Machine-learning estimates for materials that may not exist:

According to ML-DFT (r2SCAN), orthorhombic SrUO₄ has a conduction-band effective mass of 19.3 m₀.